Please note that all values here are machine-learned estimates of the indicated method's results, not actual calculations or measurements. Some random noise has been added.

Entry for a film of Sn(100) on ZrSiO4(100) (zircon structure) with 1.38 ML of C at the interface (remark: this method failed a lab check: a work of adhesion's change between two substrates): ML-predicted r2SCAN+rVV10 film-substrate work of separation (including relaxation, with the impurity remaining on the surface where it is more stable) = 0.4 J/m2.
The ML-predicted r2SCAN+rVV10 functional places the work of separation (relaxed separated slabs minus the joined interface, per unit area, with the impurity on its preferred side) for WSi2(110) (molybdenum disilicide structure) covered first with N at a coverage of 0.95 ML and then with W(110) (remark: this method has passed no lab check, and failed one on pairs that react) at 2.53 J/m².
In ML-predicted r2SCAN+rVV10, the relaxed separation energy per unit area associated with the Mo(110)/orthorhombic perovskite-type LaScO3(010) interface with N at an areal density of 9.2 nm^-2 (remark: this method failed a lab check: a work of adhesion's change between two substrates) is 0.94 J/m².
Turning to Ti-ended TiB2(0001) (aluminium diboride structure) coated with Sr(001), with 1.67 ML of Cr at the boundary (remark: this method has passed no lab check, and failed one on pairs that react), the ML-predicted r2SCAN+rVV10 film-substrate work of separation (including relaxation, with the impurity remaining on the surface where it is more stable) amounts to about 1.6 J/m2.
The ML-predicted r2SCAN+rVV10 prediction for the interfacial work of separation of a film of Sb(0001) on B-ended aluminium diboride-type HfB2(0001) with 6.9e14 F atoms per square centimetre at the interface (remark: this method has passed no lab check, and failed one on pairs that react) is 0.7 J/m2.
This section concerns Au(111)/HfO2(-111) (baddeleyite structure) with a sheet density of 1.3e15 B atoms per cm² between film and substrate (remark: not checked against measurements), whose work of separation after relaxation in ML-predicted r2SCAN is about 0.9 J/m2.
The relaxed work of separation (cost per unit area of detaching the film, with the impurity on the more favourable face) obtained with ML-predicted r2SCAN for a film of Sb(0001) on C-ended ζ-Fe2N-type W2C(110) with S at a coverage of 1.12 ML at the interface (remark: not checked against measurements) is 0.0 J/m2.
The ML-predicted r2SCAN+rVV10 result for the interfacial work of separation of Ni(001) on TiN(001) (rock salt structure) with 1.2e15 atoms/cm² of S between them (remark: this method has passed no lab check, and failed one on pairs that react) is 1.4 J/m2.
For Ir(111) on Sr-ended orthorhombic perovskite-type SrHfO3(010) with 11.0 atoms/nm² of Ti trapped beneath the film (remark: this method failed a lab check: a work of adhesion's change between two substrates), the impurity-modified work of separation expected from ML-predicted r2SCAN+rVV10 is about 2.0 J/m².
For an interface holding B at a dose of 2.0e14 cm^-2 between Au(111) and rock salt-type TiN(110) (remark: not checked against measurements), the relaxed work of separation (impurity left on the energetically preferred surface) expected from ML-predicted r2SCAN is 1.88 J/m2.
What does ML-predicted r2SCAN give for the work of separation (relaxed separated slabs minus the joined interface, per unit area, with the impurity on its preferred side) of Pd(111) deposited over 0.81 ML of C on MgAl2O4(001) (spinel structure) (remark: not checked against measurements)? 0.2 J/m².
ML-predicted r2SCAN relaxed interfacial work of separation for the Sc(0001)/VB(101) (CrB structure) boundary decorated with 3.0e14 atoms/cm² of S (remark: not checked against measurements): 3.3 J/m².
